These calculated values have been blurred a little, so none is exact

diamond, O_C-S_C pair by approximate HSE06 (remark: O_C–S_C(0) has rearranged away from the named sites; O_C–S_C(-1) has rearranged away from the named sites) -> transition level below conduction band (0/-1) 1.05 eV
wurtzite GaN, Ca replacing a Ga atom paired with Ca at a Ga site by approximate HSE06 (remark: the host may rearrange around Ca_Ga–Ca_Ga(+1)) -> distance of the +1/-1 level below the conduction band 2.6 eV
hexagonal La2O3, Si on the La sublattice adjacent to Hf occupying one La site by approximate HSE06 (remark: the host may rearrange around Hf_La–Si_La(0)) -> charge transition level (+2/0) below the conduction band minimum 0.91 eV
2H-WSe2, V_W-H_i complex by approximate HSE06 -> transition level below conduction band (+1/0) 1.87 eV
monoclinic HfO2, C on O's site next to N on O's site by approximate HSE06 (remark: C_O–N_O(+7) may not be converged; the host may rearrange around C_O–N_O(+5); a level of C_O–N_O may be missing) -> distance of the +7/+5 level below the conduction band 5.71 eV